1. Na<sub>0.5</sub>K<sub>0.5</sub>TaO<sub>3</sub>/LaLuO<sub>3</sub> heterojunction, coherently strained to (001)-oriented LaGa<sub>0.5</sub>Sc<sub>0.5</sub>O<sub>3</sub>: an ML model of a dielectric-dependent hybrid + spin-orbit coupling (remark: this method failed a lab check) barrier height for holes going from K<sub>0.5</sub>Na<sub>0.5</sub>TaO<sub>3</sub> to LaLuO<sub>3</sub> -0.57 eV
2. orthorhombic Na<sub>8</sub>Hf<sub>6</sub>Zr<sub>9</sub>Sc<sub>9</sub>N<sub>32</sub> (Amm2, orthorhombic): ML-DFT (r2SCAN) formation enthalpy -1.70 eV per atom
3. bcc niobium metal, S as a dilute alloying solute: ML-DFT (r2SCAN) enthalpy of dissolution of the solute from its elemental form -0.95 eV
4. a-Nb<sub>0.7</sub>Ti<sub>0.3</sub>O<sub>2.35</sub>/GaN gate stack: ML-r2SCAN with hybrid band edges (remark: a learned potential made the glass; this method failed a lab check) conduction-band offset ΔE<sub>c</sub> (Nb<sub>0.7</sub>Ti<sub>0.3</sub>O<sub>2.35</sub> relative to GaN) 0.75 eV
5. hexagonal Ti<sub>5</sub>GaN<sub>4</sub> (P-6m2, hexagonal), (21-30)-oriented surface: ML-DFT (r2SCAN) surface energy per unit area 2.15 J/m2
6. R-3m AgInO<sub>2</sub> (01-12) deposited on I-42m Cu<sub>2</sub>CdSnTe<sub>4</sub> (101): ML-r2SCAN+rVV10 with HSE06 band edges barrier height for holes going from AgInO<sub>2</sub> to Cu<sub>2</sub>CdSnTe<sub>4</sub> -1.29 eV
7. TiV4O12 (P-1): ML-DFT (r2SCAN) ion-clamped dielectric constant 5.34
8. monoclinic Nb<sub>2</sub>SiSnO<sub>8</sub> (C2/m, monoclinic), for T = 300 K: ML-DFT (r2SCAN) isotopically pure κ<sub>ph</sub> 2.29 W/mK
9. triclinic Ba<sub>2</sub>Mg<sub>3</sub>Ni<sub>5</sub>O<sub>10</sub> (P-1, triclinic): ML-DFT (r2SCAN) average lattice thermal conductivity κ<sub>L</sub> at 300 K without isotope scattering (Boltzmann transport equation, r2SCAN) 4.4 W/mK
10. amorphous Pt72Hf28 oxide: ML-r2SCAN+rVV10 (remark: a learned potential made the glass) mass density ρ<sub>m</sub> 8.24 g/cm³
11. monoclinic LiFe(SO<sub>4</sub>)<sub>2</sub> (C2/m, monoclinic): ML-r2SCAN+U (remark: without LO-TO splitting) highest-frequency Γ mode without LO–TO splitting 1276 cm-1
12. Pd<sub>3</sub>Sn contact on AlSb (110): ML-r2SCAN with HSE06 band edges (remark: this method failed a lab check) n-SBH 0.94 eV
13. cubic SrLaMgTaO<sub>6</sub> (F-43m, cubic), (100)-oriented surface: an ML model of the study of adsorption in HSE06 (starting from r2SCAN's structures) OH adsorption energy (HSE06) 0.78 eV
14. rhombohedral La<sub>2</sub>Y<sub>2</sub>BiAsS<sub>2</sub> (R-3m, rhombohedral): ML-DFT (r2SCAN) resistivity ρ at 300 K 39.6 micro-ohm cm
15. orthorhombic Cs<sub>2</sub>LiCrS<sub>4</sub> (Fddd, orthorhombic), (001)-oriented surface: ML-RPBE ΔE_H (RPBE) -0.11 eV
16. Ge–Te–S glass (11 at.% Ge, 25 at.% Te and 64 at.% S): ML-r2SCAN+rVV10 (remark: a learned potential made the glass) mass density ρ<sub>m</sub> 3.41 g/cm³